Estimates, from a fitted model

# ML-estimated band-gap energy [electronvolts]; ML-estimated polycrystalline shear modulus [GPa]; ML-estimated highest zone-center phonon frequency [cm⁻¹]
Ca$_{0.02}$Sr$_{0.98}$TiO$_3$ 3.22 109 618
RbCl$_{0.94}$I$_{0.06}$ 7.72 7.3 130
PtC$_4$Se$_2$Te$_2$ 1.37 10.0 1246
Na0.03Li0.97MgN (space group Fm-3m) 3.26 81 591
Rh$_2$V$_2$TiO$_{10}$ 1.23 64 878
Li₁.₄Cu₀.₆ZnGeS₄ 2.63 24.9 452
Ba$_{0.15}$Pb$_{0.85}$BiO$_2$I 2.44 20.2 513
Mn0.97Cd0.03Bi2Te4 0.14 17.0 146
Cs$_2$SeSnO$_6$ 3.98 19.5 873
Cd2Ga1.94In0.06Se2S3 2.59 19.3 393
Tb$_{0.3}$Er$_{0.7}$N 1.60 128 460
Ni$_2$NaBO$_3$F$_2$ 4.04 47.3 1226
KB(SO4)2 7.99 17.2 1358
Ga$_2$BaSe$_6$Si 2.82 20.0 447
Ba$_{0.85}$Sr$_{0.15}$ZnGeSe$_4$ 2.49 17.3 313
Lu$_{0.52}$Nd$_{0.48}$VO$_4$ 3.57 49.3 903
CuGa$_{0.54}$Cr$_{0.46}$O$_2$ 2.93 62 749
cubic Cd$_{0.1}$Hg$_{0.9}$Te (space group F$\bar{4}$3m) 0.15 14.3 149
SnCaBa 0.80 17.5 168
ZnSiH2O4 6.08 24.2 2544
Ag$_7$GeSe$_5$I 0.96 12.4 256
Ag2ZnSiSe4 2.36 17.4 422
Nd$_2$FeZn$_{0.1}$Co$_{0.9}$O$_6$ 1.47 76 662
Lu2TlSbS5 1.69 23.5 323